{"formula": "Sr6Mg2Sb2Te5", "sg": "R-3m", "case": "temperature: 300 K", "xc": "ML-r²SCAN+rVV10", "isotopically pure κph [W/m-K]": 3.7}